Surrogate-model predictions for known or invented materials:

Calculations on F vacancy in TmOF (space group R-3m) with ML-DD-RSH-CAM (remark: further charges may be stable; 4f levels left out) yield a (0/1-) thermodynamic transition level above the valence band edge of 7.2 eV. Calculations on Sr3Ir2O9 (space group R-3) with ML-r2SCAN and HSE06 yield a high-frequency dielectric constant ε∞ of 5.2. With ML-r2SCAN+rVV10, we obtain for As2SeZr2 (space group Fddd, no. 70) a predicted energy gap of 0.0 eV. With an ML model of a dielectric-dependent hybrid + spin-orbit coupling, we obtain for the bismuth indate/lanthanum scandate interface, strained to La0.5Y0.5ScO3 (001) (remark: this method failed a lab check) a ΔEv (BiInO3 relative to LaScO3) of 0.8 eV. Calculations on the aluminum arsenide/AlAs1−xSbx (x = 0.25) interface, strained to In0.25Al0.75As (001) with ML-HSE06 + spin-orbit coupling (remark: this method failed a lab check) yield a ΔEc (AlAs0.75Sb0.25 relative to AlAs) of 0.1 eV. Calculations on the (111) surface plane of F10Gd3Rb (space group Fm-3m, no. 225) (from the bulk band edges) with ML-HSE06 yield an ionization potential of 9.8 eV. With ML-r2SCAN+rVV10, we obtain for Sc–Al–Hf–O glass (16.3 at.% Sc, 11 at.% Al, 10.6 at.% Hf and 62.1 at.% O) (remark: a learned potential made the glass) a formation energy relative to the pure elements of -3.6 eV per atom. Calculations on amorphous Ge8Si74Bi18 with ML-r2SCAN+rVV10 (remark: a learned potential made the glass) yield a Young's modulus of 73 GPa. Calculations on KNbO3/PbZrO3 on SrTiO3(001) with an ML model of a dielectric-dependent hybrid + spin-orbit coupling (remark: this method failed a lab check) yield a ΔEc (PbZrO3 relative to KNbO3) of 1.2 eV. With ML-r2SCAN+rVV10, we obtain for CH8BNaN2O (space group C2/c, no. 15) an average electron effective mass of 0.8 m₀. Calculations on PtSc on amorphous HfO2 with ML-r2SCAN (remark: a learned potential made the glass; this method failed a lab check) yield an effective gate work function φm,eff of 3.5 eV. Calculations on tellurium substituting for selenium (Te(Se)) in ordered CaSe0.2S0.8 (space group C2/m, no. 12) (optimal growth conditions for forming the defect) with ML-r2SCAN with HSE06 band edges (remark: further charges may be stable) yield a defect formation energy with EF halfway between the VBM and CBM of 0.2 eV. With ML-r2SCAN, we obtain for HfCo5Pt6 (space group Cmmm) a formation energy from the elements of -0.4 eV per atom. Calculations on Cd9Fe2PdTh3 (space group P3m1, no. 156) with ML-r2SCAN yield a formation energy from the elements of -0.1 eV per atom. Calculations on chlorine substituting for selenium (Cl(Se)) in GaSe (space group P63/mmc, no. 194) with ML-r2SCAN+rVV10 with HSE06 band edges (remark: further charges may be stable) yield a (1+/0) thermodynamic transition level above the valence band edge of 1.1 eV. Calculations on Sr–Ge–O–N glass (34.6 at.% Sr, 13.5 at.% Ge, 32.7 at.% O and 19.2 at.% N) with ML-r2SCAN (remark: a learned potential made the glass) yield a predicted energy gap including band tails of 2.0 eV.